## melt-quenched amorphous 46ZrO2·41HfO2·13TiO2
ML-r2SCAN meta-GGA results
remark: a learned potential made the glass
ε(0): 22.2

## ZnSiAsP in I212121, No. 24, vanadium incorporated on the Zn sublattice
ML-HSE06 hybrid DFT results
remark: further charges may be stable
ε(0/+) − Ev: 0.75 eV

## C10H14BaN4O4 in P-1, (001) surface, from the bulk band edges
ML-HSE06 hybrid DFT results
VBM depth below vacuum: 6.40 eV

## Ga2AsSb (001) covered by AuAl2
ML-r2SCAN meta-GGA results
interfacial energy: 0.77 J/m^2

## CsLuMo2O8 in P-1, No. 2
ML-r2SCAN meta-GGA results
clamped-ion dielectric permittivity ε(∞): 3.33

## LiGdH2O in Pnma, No. 62
ML-r2SCAN meta-GGA results
static εr: 14.7

## ordered Sn0.0625Ge0.9375S2 in I-4, No. 82
ML-B3LYP results
formation energy per atom: -0.37 eV/atom

## Ca8Mg16P3N6 in C2, No. 5
ML-r²SCAN+rVV10 results
estimated band gap Eg: 0.00 eV

## BAs (001) covered by NbPt2
ML-r²SCAN with HSE06 band edges results
remark: this method failed a lab check
Schottky barrier to the conduction band: 1.37 eV

## Cs8Y14Sc2Cu7AuS32 in Cmcm, No. 63
ML-HSE06 hybrid DFT results
clamped-ion dielectric permittivity ε(∞): 5.42

## amorphous Mg54Si23Al17Ta6 oxide
ML-r2SCAN meta-GGA results
remark: a learned potential made the glass
formation energy E_f: -2.96 eV/atom

## Sr6P8Ir3Pt in C2/m, No. 12
ML-r2SCAN meta-GGA results
unscreened plasma frequency: 2.28 eV

## Hf4RuAu2Ta(211) slab in Amm2, No. 38
ML-r2SCAN meta-GGA results
E_surf: 1.99 J/m^2

## Ge5SbTe7 in Cm, No. 8
ML-HSE06 hybrid DFT results
estimated band gap Eg: 0.00 eV

## Ni3AlGe6 in R-3m, No. 166, neutral Al monovacancy, Al-rich
ML-r2SCAN meta-GGA results
formation energy E_f: 1.32 eV

## Sr12Be17O29 in F-43m, No. 216
ML-r2SCAN meta-GGA results
shear modulus of elasticity: 57 GPa